Rough figures, taken from calculations and perturbed at random.

We consider Sb in place of Ge or Si at the interface of Si0.5Ge0.5 on Ge(001) (0.78×10¹⁴ per cm²) (remark: the alloy is an ordered stand-in), for which the approximate r2SCAN meta-GGA energy of segregation from the germanium interior to the interface is about -0.08 eV.
The approximate r2SCAN meta-GGA number for the energy of segregation from the silicon interior to the interface of zinc occupying germanium or silicon sites at the interface of silicon grown on (001)-oriented Si$_{0.75}$Ge$_{0.25}$ (0.83×10¹⁴ per cm²) (remark: the alloy is an ordered stand-in) is -0.22 eV.
This section concerns Zn replacing Ge or Si at the interface between Si$_{0.5}$Ge$_{0.5}$ and the Si(110) substrate (1.19×10¹⁴ per cm²) (remark: the alloy is an ordered stand-in), whose energy of segregation from the silicon interior to the interface in approximate r2SCAN meta-GGA is -0.5 eV.
In the case of O in place of As at the interface of Al0.5Ga0.5As on GaAs(001) (0.78×10¹⁴ per cm²), the segregation energy from bulk GaAs from approximate r2SCAN meta-GGA is about -1.0 eV.
The short answer is that the approximate r2SCAN meta-GGA segregation energy from bulk InP for aluminum sitting on gallium or indium sites where the In$_{0.5}$Ga$_{0.5}$As layer meets the underlying InP(001) (1.43×10¹⁴ per cm²) is -0.07 eV.
Here the segregation energy from bulk Si$_{0.75}$Ge$_{0.25}$ for tin occupying germanium or silicon sites at the interface of silicon grown on (001)-oriented Si$_{0.75}$Ge$_{0.25}$ (0.41×10¹⁴ per cm²) (remark: the alloy is an ordered stand-in) is given by approximate r2SCAN meta-GGA as 0.0 eV.
Next is cadmium sitting on aluminum or gallium sites where the AlN layer meets the underlying GaN(0001) (2.85×10¹⁴ per cm²), where approximate r2SCAN meta-GGA puts the segregation energy from bulk GaN at -0.08 eV.
Note that the approximate HSE06 hybrid DFT segregation energy from bulk In$_{0.5}$Al$_{0.5}$As for oxygen sitting on arsenic or phosphorus sites where the In$_{0.5}$Al$_{0.5}$As layer meets the underlying InP(001) (1.43×10¹⁴ per cm²) is about 0.4 eV.
If approximate r2SCAN meta-GGA is used for F_i at the In$_{0.25}$Ga$_{0.75}$N/GaN(0001) heterointerface (2.85×10¹⁴ per cm²), the resulting segregation energy from bulk GaN is about -0.71 eV.
The short answer is that the approximate r2SCAN meta-GGA energy of segregation from the silicon interior to the interface for Tl replacing Ge or Si at the interface between Si$_{0.75}$Ge$_{0.25}$ and the Si(001) substrate (1.69×10¹⁴ per cm²) (remark: the alloy is an ordered stand-in) is -0.21 eV.
For H_i at the Al$_{0.25}$Ga$_{0.75}$N/GaN(0001) heterointerface (2.85×10¹⁴ per cm²), the approximate HSE06 hybrid DFT segregation energy from bulk Al$_{0.25}$Ga$_{0.75}$N is about 0.1 eV.
In this work, the segregation energy from bulk Al$_{0.25}$Ga$_{0.75}$N for Si in place of Al or Ga at the interface of Al0.25Ga0.75N on GaN(0001) (0.95×10¹⁴ per cm²) at the approximate r2SCAN meta-GGA level is -0.1 eV.
Within approximate HSE06 hybrid DFT, the energy of segregation from the silicon interior to the interface for Br_i at the Si$_{0.5}$Ge$_{0.5}$/Si(110) heterointerface (1.19×10¹⁴ per cm²) (remark: another sort of site lies lower; the alloy is an ordered stand-in) comes to about -0.2 eV.
Q: What is the approximate HSE06 hybrid DFT energy of segregation from the germanium interior to the interface for gallium replacing germanium or silicon at the interface between the Ge layer and the Si$_{0.25}$Ge$_{0.75}$(001) substrate (1.59×10¹⁴ per cm²) (remark: the alloy is an ordered stand-in)? A: 0.08 eV.
Here the segregation energy from bulk Si$_{0.75}$Ge$_{0.25}$ for nitrogen occupying germanium or silicon sites at the interface of silicon grown on (001)-oriented Si$_{0.75}$Ge$_{0.25}$ (1.66×10¹⁴ per cm²) (remark: another sort of site lies lower; the alloy is an ordered stand-in; a nearly equal site gives another shift) is given by approximate r2SCAN meta-GGA as about 0.04 eV.
For Se in place of As at the interface of Al0.25Ga0.75As on GaAs(001) (0.78×10¹⁴ per cm²), the segregation energy from bulk Al$_{0.25}$Ga$_{0.75}$As expected from approximate r2SCAN meta-GGA is about -0.03 eV.
For Al_Ge or Al_Si at the Ge/Si(111) interface (1.95×10¹⁴ per cm²), the approximate r2SCAN meta-GGA energy of segregation from the silicon interior to the interface is -0.62 eV.
